Q: What does ML-r2SCAN+rVV10 with HSE06 band edges give for the Bi(01-12)/cubic CdSe(110) interface, lattice match 2 (remark: this method failed a lab check)?
A: The n-type SBH is 0.08 eV.